Note: every value here is a machine-learned estimate of the named method's result; none was calculated or measured. Some random noise has been added.

At the ML-r²SCAN+rVV10 level, the relaxed work of adhesion for the NiAl(110)/bixbyite-structured Sc2O3(110) stack with 7.3 atoms/nm² of magnesium between the layers (remark: this method failed a lab check: a work of adhesion's change between two substrates) is about 1.6 J/m².
The relaxed adhesion energy (work per area to split the interface, minimized over which surface keeps the impurity) for HfO2(101) (tetragonal zirconia type) covered first with nitrogen at 12.5 atoms per nm² and then with Cr(110) (remark: this method failed a lab check: a work of adhesion's change between two substrates), according to ML-r²SCAN+rVV10, is 1.32 J/m².
With the ML-r²SCAN+rVV10 functional, the relaxed work of separation (impurity left on the energetically preferred surface) for a layer of Mo(110) on a substrate of N-terminated ε-Fe2N-structured Ta2N(11-21) with 5.9 hydrogen atoms per square nanometre sandwiched between them (remark: this method has passed no lab check, and failed one on pairs that react) works out to 2.8 J/m².
As for a layer of Zn(0001) on a substrate of B-terminated CuAl2-structured W2B(001) with an amount of oxygen equivalent to 0.20 ML sandwiched between them (remark: this method has passed no lab check, and failed one on pairs that react), the interfacial work of separation with ML-r²SCAN+rVV10 comes out at about 1.55 J/m².
Note on Pd(001) deposited over hydrogen impurities at 5.5e14 cm⁻² on rutile-structured RuO2(101) (remark: not checked against measurements): relaxed adhesion energy (work per area to split the interface, minimized over which surface keeps the impurity) with ML-r²SCAN is about 1.4 J/m².
For the Ni(001)/Pd-terminated delafossite-structured PdCoO2(0001) junction incorporating carbon at 0.38 monolayer coverage (remark: this method has passed no lab check, and failed one on pairs that react), we find the ML-r²SCAN+rVV10 relaxed separation work to be 4.61 J/m².
The predicted relaxed separation work for an interface holding 5.2e14 chlorine atoms per square centimetre between Pt3Sn(111) and S-terminated 211 MAX-structured Ti2SC(0001) (remark: not checked against measurements), using ML-r²SCAN, is 0.1 J/m².
According to ML-r²SCAN+rVV10, the relaxed film-substrate work of separation for the Y(0001)/Mo-terminated CuAl2-structured Mo2B(001) boundary decorated with an amount of boron equivalent to 1.50 ML (remark: this method has passed no lab check, and failed one on pairs that react) equals 4.82 J/m².
In this work, the work of separation (relaxed separated slabs minus the joined interface, per unit area, with the impurity on its preferred side) for the Au(111)/B-terminated aluminium diboride-structured NbB2(0001) interface after the addition of fluorine at a dose of 1.2e15 cm^-2 (remark: this method has passed no lab check, and failed one on pairs that react) at the ML-r²SCAN+rVV10 level is about 0.5 J/m².
If you need the work of separation after relaxation for the interface between Mg(0001) and V-terminated A15-structured V3Si(001) containing boron impurities at 2.8e14 cm⁻² (remark: not checked against measurements), ML-r²SCAN gives about 2.2 J/m².
